Crystal; Space group; Theory; Highest longitudinal piezoelectric charge constant d [pC/N]
Ba3ScInSb4 (barium scandium indium antimonide); Pmn21, No. 31; ML-r2SCAN meta-GGA; 8.0
SrSnSiO5; P1, No. 1; ML-r2SCAN meta-GGA; 5.6